Surrogate-model predictions for materials that may not exist (not first-principles results).

ML-r2SCAN run on Al6Cu8NiY in F-43m finished: shear modulus = 63 GPa
ML-HSE06 run on Cd2HgSSe2 in Cmc2_1, Li substitutional on Hg (remark: further charges may be stable) finished: transition level above valence band (0/-1) = 0.0 eV
ML-r2SCAN+rVV10 run on monolayer Bi2Se3/Cd(0001) finished: unrelaxed work of separation = 0.5 J/m²
ML-r2SCAN run on AgBaPt3Sr3 (11-20) in P3m1 finished: work function = 2.6 eV
ML-r2SCAN run on AlO5SbSr2 in P2_12_12_1 finished: static dielectric constant = 12
ML-HSE06 run on AlGeO6Sb in P312 finished: predicted band gap = 4.3 eV
ML-r2SCAN run on TiIr on diamond(110) finished: interface energy = 3.3 J/m²
ML-r2SCAN+rVV10 run on hexagonal InGaO3(10-12) covered by hexagonal MoC(10-10) (remark: this method failed a lab check) finished: work of separation = 1.8 J/m²
ML-r2SCAN run on calcium magnesium tungstate (Ca2MgWO6) in Fm-3m, (100)-oriented surface, from the bulk band edges finished: ionization energy = 5.2 eV
ML-r2SCAN run on ZrMn6Zn6 in P6/mmm, Zr and Zn on each other's sites, charge: 0 finished: energy to exchange two nearby atoms = 1.4 eV
ML-r2SCAN run on In2Te22Ti3Zn6 in P-43m finished: formation energy = -0.4 eV per atom
ML-r2SCAN run on BBi2GaMn2O8 in P3_1 finished: bulk modulus = 86 GPa
ML-r2SCAN+rVV10 run on monolayer MoSSe (Se side down)/RhTe2 finished: unrelaxed work of separation = 0.3 J/m²
ML-r2SCAN run on Au9Be12Co2Pd in Fm-3m finished: formation energy = -0.2 eV per atom
ML-r2SCAN run on Ba2O7Pb2Rb2 in P4/mmm finished: bulk modulus = 75 GPa
ML-r2SCAN+rVV10 run on M-NdNbO4(010) covered by tetragonal InGaAs2(001) [zincblende (100)] (remark: this method failed a lab check) finished: work of separation = 0.6 J/m²
ML-r2SCAN+rVV10 with HSE06 band edges run on pyrochlore-type La2Zr2O7(110)/tetragonal CuGaSe2(101) junction, fit 2 finished: valence offset (film less substrate) = -2.3 eV
ML-HSE06 run on Cl6KRb2V in C2/m finished: predicted band gap = 3.1 eV
ML-r2SCAN+rVV10 run on arsenic (As) in R-3m, dilute P solute finished: heat of solution from its element = 0.2 eV
ML-HSE06 run on Ag3IK2S2 in R-3m finished: predicted band gap = 2.6 eV
ML-r2SCAN run on amorphous SiO2/HfO2 with a mixed-oxide dipole layer (50% In, 50% Nb) (remark: a learned potential made the glass; this method failed a lab check; the HfO2 is largely crystalline) finished: threshold shift = -0.14 V
ML-r2SCAN+rVV10 with HSE06 band edges run on C3H4BeN2Cl3 in P-1, C vacancy (remark: further charges may be stable) finished: transition level above valence band (0/-1) = 3.2 eV
ML-r2SCAN run on Cl5Mg4P in Cmmm finished: bulk modulus = 42 GPa
an ML model of the study of adsorption in HSE06+D4 (starting from r2SCAN's structures) run on CrMn2S6Tl3 (001) in C2/m finished: adsorption energy of F by HSE06+D4 = 0.2 eV
ML-r2SCAN+rVV10 run on AgCs2NbS4 (010) in Fddd, from the bulk band edges finished: ionization energy = 5.4 eV
ML-r2SCAN run on CaO2V (111) in Fd-3m finished: surface energy = 1.6 J/m²
ML-r2SCAN run on Ni2HfSn in Fm-3m, (331) surface finished: work function = 4.4 eV
ML-r2SCAN+rVV10 run on AsLaTe3 (010) in Pna2_1 finished: surface energy = 0.4 J/m²
ML-r2SCAN with HSE06's shift run on a-B-Al-Si-Ba-O-N (cation ratio B:Al:Si:Ba = 44:33:14:9, N/(N+O) = 0.69) (remark: a learned potential made the glass; this method failed a lab check) finished: predicted Tauc gap = 4.3 eV
ML-r2SCAN with HSE06 band edges run on AgCu2PSe4 in I-42m, Tb substitutional on Ag (remark: further charges may be stable; 4f levels left out) finished: transition level above valence band (+1/0) = 0.7 eV
ML-r2SCAN run on Ga2MgSr2 in C2/m finished: predicted band gap = 0.0 eV
ML-r2SCAN+rVV10 run on Mg2AlGaHgTe7 in I-4 finished: bulk modulus = 29 GPa